ML estimates for known or invented materials

[ML-r²SCAN] tetragonal Ni4Sn3O10 (I4/mmm, #139): net magnetization = 0.000 μB/atom